Every entry in this file is a machine-learned estimate of what the listed functional would return, not a calculated or measured result. Some random noise has been added.

[ML-HSE06] The pair binding strength (energy by which the neutral pair lies below its separate neutral constituents) for an extra Zr atom between lattice sites and an interstitial Mo atom in adjacent positions in the Si2N2O (Cmc21) lattice is 2.68 eV.
For the binding energy (energy released when two neutral defects form a neutral pair) for Na at an interstitial site and P occupying one Si site in adjacent positions in the 3C-SiC lattice, the ML-HSE06 value is 0.9 eV.
The ML-HSE06 number for the pairwise binding energy of a complex of the Sc interstitial and the C interstitial at nearest-neighbour separation in zircon, ZrSiO4 (remark: all defects neutral) is about 4.2 eV.
For one F atom in an interstitial position with the Na_i defect as its nearest neighbour in zinc-blende GaAs, ML-HSE06 gives the binding energy (separated minus paired, all defects neutral) as 1.1 eV.
Property: pairing energy (isolated neutral defects minus neutral pair, positive if bound); system: the first-neighbour pair formed by the Zn_i defect and Ca occupying one Be site in wurtzite BeO; ML-HSE06 value: about 0.95 eV.
In the ML-HSE06 description of As on the O sublattice directly beside an extra F atom between lattice sites in β-Ga2O3, the pair dissociation energy (energy needed to split the neutral pair into isolated neutral defects) is 1.3 eV.
In the case of a single Pd interstitial paired with As at a site normally held by O at nearest-neighbour distance in orthorhombic Si2N2O, the defect binding energy (pair and separate parts all uncharged, positive means bound) from ML-HSE06 is 4.11 eV.
According to ML-HSE06, the defect-pair binding energy (all species neutral, positive for attraction) for a defect pair in HfZrO4 (Pc) with the V_O defect next to Re at a site normally held by Hf equals about 2.4 eV.
The ML-HSE06 number for the binding energy (energy released when two neutral defects form a neutral pair) of the nearest-neighbour configuration of an interstitial F atom and an interstitial Co atom in fluorite CaF2 is 6.0 eV.
The predicted defect binding energy (pair and separate parts all uncharged, positive means bound) for one Zn atom adsorbed on the sheet as a nearest neighbour of C on the W sublattice in monolayer WSe2, using ML-HSE06, is about 3.80 eV.
Entry for the nearest-neighbour pair of a single F atom replacing As and the Ta interstitial in GaAs (F-43m) (remark: all defects neutral): ML-HSE06 defect-pair binding energy = about 2.14 eV.
This section concerns the first-neighbour pair formed by substitutional As on the Zr site and substitutional Nb on the Si site in ZrSiO4, whose association energy (energy released on pairing, with all species neutral) in ML-HSE06 is 2.1 eV.
